Machine-learning estimates, not calculations

Formula & Functional & Remark & Work of separation [J/m²] \\
\hline
Nb(100)/K₂PdCl₆(111) interface & ML-estimated r²SCAN+rVV10 & this method failed a lab check: work of separation & 2.54 \\
Cr₅B₃(001)/NaTmS₂(101̄4) interface & ML-estimated r²SCAN+rVV10 & this method failed a lab check: work of separation & 2.37 \\
Pm-3m MgPd(111) on P-3m1 Pr2O3(0001) & ML-estimated r²SCAN+rVV10 & this method failed a lab check: work of separation & 1.25 \\
perovskite CaSnO₃(100)/TlBr(110) interface & ML-estimated r²SCAN+rVV10 & - & 0.9 \\
CoSi₂(110)/K₃OI(110) interface & ML-estimated r²SCAN+rVV10 & this method failed a lab check: work of separation & 0.59 \\
CrN(100)/YF₃(010) interface & ML-estimated r²SCAN+rVV10 & - & 0.61 \\
Ni₃C(112̄3)/tetragonal HfO₂(001) interface & ML-estimated r²SCAN+rVV10 & this method failed a lab check: work of separation & 1.53 \\
Pd₇Se₂(001)/CsAgO(110) interface & ML-estimated r²SCAN+rVV10 & this method failed a lab check: work of separation & 0.84 \\